Machine-learning estimates for materials that may not exist.

[ML-r²SCAN with HSE06 band edges] orthorhombic YCoO3, lanthanum substituting for yttrium (remark: further charges may be stable): acceptor level (0/−1) above E_v = 3.22 eV
[ML-r²SCAN with HSE06 band edges] Ba2GeO4 in Pnma, #62, vanadium substituting for germanium (remark: further charges may be stable): acceptor level (0/−1) above E_v = 4.89 eV